Surrogate-model predictions for real and hypothetical materials (not calculations).

Ba2ScSi2Ni [Pnma]; ML-r²SCAN; longitudinal sound speed: 3.92 km/s
Sr2ZrTiO6 [Aem2]; ML-r²SCAN; longitudinal sound speed: 7.45 km/s
SnCdSe2 [No. 8]; ML-r²SCAN+rVV10; longitudinal sound speed: 2.97 km/s
Mg2AlN [No. 166]; ML-r²SCAN; longitudinal sound speed: 7.51 km/s
Cr8PtRhO24 [No. 174]; ML-r²SCAN+U; longitudinal sound speed: 4.57 km/s
Hf3Cu4Ge2 [No. 189]; ML-r²SCAN; longitudinal sound speed: 4.88 km/s
Ni8Sn2Co [No. 71]; ML-r²SCAN; longitudinal sound speed: 5.38 km/s
Y2Fe4GaSi3 [No. 115]; ML-r²SCAN; longitudinal sound speed: 5.78 km/s
Cu2ZrY [P31m]; ML-r²SCAN; longitudinal sound speed: 4.61 km/s
CeCo6Si6 [No. 191]; ML-r²SCAN; longitudinal sound speed: 7.21 km/s
LaYSc2O6 [Cmme]; ML-r²SCAN; longitudinal sound speed: 7.32 km/s
SnMo7 [No. 123]; ML-r²SCAN; longitudinal sound speed: 6.21 km/s
C10H10Br2Ag2N2 [I4/mcm]; ML-r²SCAN+rVV10; longitudinal sound speed: 3.21 km/s
SrAgZn2Al [No. 119]; ML-r²SCAN; longitudinal sound speed: 4.00 km/s
Zr11SnBiSb4 [Pm-3]; ML-r²SCAN; longitudinal sound speed: 4.77 km/s
SrHf2Zn9 [No. 166]; ML-r²SCAN; longitudinal sound speed: 4.40 km/s
LaMg4S5 [I4/mmm]; ML-r²SCAN; longitudinal sound speed: 6.24 km/s
Y3BiCu2O8 [No. 99]; ML-r²SCAN; longitudinal sound speed: 5.59 km/s
La4RuSi3 [No. 25]; ML-r²SCAN; longitudinal sound speed: 3.96 km/s
Sr2P3 [No. 14]; ML-r²SCAN+rVV10; longitudinal sound speed: 5.02 km/s
Ba5Al2 [No. 72]; ML-r²SCAN; longitudinal sound speed: 2.67 km/s
Sc5MgRh6 [No. 71]; ML-r²SCAN; longitudinal sound speed: 5.66 km/s
AgGa5Al4 [C2/m]; ML-r²SCAN; longitudinal sound speed: 4.29 km/s
CrCu2Pt8W2Au10 [No. 51]; ML-r²SCAN; longitudinal sound speed: 3.74 km/s